Q: What does ML-G0W0 with spin-orbit coupling give for Y2Ag3ScS6 in C2/m?
A: The predicted electronic band gap is 2.82 eV.

Q: What does ML-DFT-HSE06 give for CuSr2N in Cmcm, no. 63?
A: The predicted electronic band gap is 0.00 eV.

Task: estimate the ML-DFT-HSE06 result for Zn2Ca3Ba3O8 in P-1, no. 2.
Answer: predicted electronic band gap 4.51 eV

Task: estimate the ML-PBE0 result for ZnBr2 in P2_13, no. 198.
Answer: predicted electronic band gap 5.32 eV

Task: estimate the ML-DFT-HSE06 result for Ba2CuSb2 in Cmc21.
Answer: predicted electronic band gap 0.00 eV

Q: What does ML-DFT-HSE06 give for BaGdAgSe2Te in Cmcm?
A: The predicted electronic band gap is 1.79 eV.

Task: estimate the ML-DFT-HSE06 result for BiKTe in P2_1/m, no. 11.
Answer: predicted electronic band gap 0.47 eV

Q: What does ML-DFT-HSE06 give for Na3Si2B6 in P-3m1, no. 164?
A: The predicted electronic band gap is 1.57 eV.

Task: estimate the ML-GW (G0W0 from r2SCAN) result for RuGaBr3F in Cc, no. 9.
Answer: predicted electronic band gap 1.79 eV

Q: What does ML-DFT-HSE06 give for Ti2RbCl7 in Cm, no. 8?
A: The predicted electronic band gap is 2.48 eV.

Task: estimate the ML-DFT-HSE06 result for USr2Li2S6 in C2/m, no. 12.
Answer: predicted electronic band gap 2.30 eV

Q: What does ML-HSE06+D3 give for SnSc3Te in P4/nmm, no. 129?
A: The predicted electronic band gap is 0.00 eV.

Task: estimate the ML-DFT-HSE06 result for SnPrLiO4 in I-4, no. 82 (remark: 4f levels left out).
Answer: predicted electronic band gap 4.60 eV

Q: What does ML-DFT-HSE06 give for Mg4ZnCd7Cu4O16 in P-1?
A: The predicted electronic band gap is 2.63 eV.

Q: What does ML-DFT-HSE06 give for AlGa2MgLaP4O in P2_1/c, no. 14?
A: The predicted electronic band gap is 1.78 eV.

Q: What does ML-G0W0 with spin-orbit coupling give for Ge2P2S6 in R-3?
A: The predicted electronic band gap is 2.55 eV.

Task: estimate the ML-DFT-HSE06 result for GaC4Se2N5 in P-4m2, no. 115.
Answer: predicted electronic band gap 4.22 eV

Task: estimate the ML-DFT-HSE06 result for CrNa2O4 in P1, no. 1.
Answer: predicted electronic band gap 4.25 eV

Q: What does ML-DFT-HSE06 give for CrVF8 in P21?
A: The predicted electronic band gap is 3.12 eV.

Task: estimate the ML-DFT-HSE06 result for WNaCs2F6 in Fm-3m, no. 225.
Answer: predicted electronic band gap 3.71 eV

Q: What does ML-DFT-HSE06 give for Tl2SiMoAs2O9 in P2_1, no. 4?
A: The predicted electronic band gap is 3.29 eV.

Task: estimate the ML-DFT-HSE06 result for SnSr4As4 in P-43n, no. 218.
Answer: predicted electronic band gap 1.53 eV

Q: What does ML-DFT-HSE06 give for K4AsH2I3 in Fmm2, no. 42?
A: The predicted electronic band gap is 3.12 eV.

Task: estimate the ML-DFT-HSE06 result for BiTi2O in Cmmm, no. 65.
Answer: predicted electronic band gap 0.00 eV